Learned estimates of DFT results for real and hypothetical materials (not calculations)

When C14H12CoB4O2 (C2/c) is calculated with ML-r2SCAN+rVV10 shifted to the HSE06 gap, the estimated absorption onset energy minus bandgap is 0.068 eV.

We ran ML-r2SCAN+U shifted to the HSE06 gap on MgV2O2(BO3) (Pbam) and found that its estimated absorption onset energy minus bandgap is 0.042 eV.

We ran ML-r2SCAN shifted to the HSE06 gap on Na3TaO4 (I-43m) and found that its estimated absorption onset energy minus bandgap is 0.093 eV.

When Mg3H20C37O15 (P-1) is calculated with ML-r2SCAN shifted to the HSE06 gap, the estimated absorption onset energy minus bandgap is 0.049 eV.